Estimates, from a fitted model

Columns: ML-estimated enthalpy of formation from the elements [eV/atom]; ML-estimated compression modulus [gigapascals]; ML-estimated thermal conductivity λ [W/m·K]
CdAsO5H3: -1.30, 46.5, 2.1
Zr4Pb: -0.33, 96, 11
Ce4Al23Ni6: -0.52, 97, 24
N6O: 0.54, 8.1, 2.3
Mo2Pd3Se9S: -0.41, 23.8, 2.5
TbZn13 (Fm-3c): -0.21, 87, 41
MgZrBrN3: -1.23, 70, 5.5
Ag3As (Pm-3m): 0.04, 83, 24
Sn2O: -0.84, 44.2, 14
Mn5Pd: -0.14, 101, 14
Dy3Ga7: -0.64, 75, 19
Cs2SnBr0.32Cl5.68: -1.79, 10.3, 0.68
Y3RhO6: -3.19, 164, 3.8
TlBr3: -0.58, 12.7, 0.43
Cd2.7Ag1.3: -0.06, 64, 100
Co2Sb (P4/nmm): -0.05, 140, 13